Machine-learning estimates, not calculations

compound	functional	remark	work of separation W_sep [J m-2]
P21/m MoTe2(001) on C2/m MnPS3(001)	estimated r2SCAN+rVV10	this method failed a lab check: work of separation	0.28
Immm Na2PtO2(011)/P-43m Cu3VS4(110)	estimated r2SCAN+rVV10	-	1.05
P4/mmm NbIr(110)/C2/c SrAl4O7(110)	estimated r2SCAN+rVV10	this method failed a lab check: work of separation	2.57
Ta(110)/KTaO3(110) (cubic perovskite type)	estimated r2SCAN+rVV10	this method failed a lab check: a work of adhesion's change between two substrates	1.86
P6_3/mmc TaS2(0001)/R-3m KNdS2(10-14)	estimated r2SCAN+rVV10	this method failed a lab check: work of separation	0.52
P63/mmc Sm(0001) on R-3c Zr3O(0001)	estimated r2SCAN+rVV10	-	2.91
R-3c Ni3C(01-12) on P-31c Ti6O(0001)	estimated r2SCAN+rVV10	-	5.25
P6_3/mmc C(0001)/Fm-3m NaF(100)	estimated r2SCAN+rVV10	this method failed a lab check: work of separation	0.26
Fd-3m Si(100) on Ibam SiSe2(110)	estimated r2SCAN+rVV10	-	0.38
P42/mnm MoO2(101) on I4/mcm Ta5Si3(101)	estimated r2SCAN+rVV10	-	3.54
Mg(0001)/CaMoO4(001) (scheelite type)	estimated r2SCAN+rVV10	this method failed a lab check: a work of adhesion's change between two substrates	0.75
Pm-3m ThTe(110) on I-42d AgAlTe2(110)	estimated r2SCAN+rVV10	this method failed a lab check: work of separation	0.91
P21/c Pd7Se2(001) on P-43m Cu3VSe4(100)	estimated r2SCAN+rVV10	this method failed a lab check: work of separation	1.43
Fm-3m VN(100)/Pca2_1 PtGeSe(010)	estimated r2SCAN+rVV10	this method failed a lab check: work of separation	1.31
P63/mmc Ru(10-10) on Pnnm CuSe2(101)	estimated r2SCAN+rVV10	-	3.25
I4_1/amd Sn(110)/P6/mmm AlB2(10-12)	estimated r2SCAN+rVV10	-	1.35